Surrogate-model predictions for real and hypothetical materials (not first-principles results):

CaSbF7 [P21/m], neutral F vacancy, F-rich by ML-r²SCAN -> formation energy 3.67 eV
Ag13Ga10Zn13 [Pm] by ML-PBEsol + spin-orbit coupling -> phonon-limited resistivity at 300 K 13.7 μΩ cm
In3Sc2La6Li2 [P3m1] by ML-r²SCAN -> bulk modulus 39.1 GPa
Ni8RhSe8 [Fm-3m], (110) surface by ML-optB86b-vdW -> surface energy 0.85 J/m²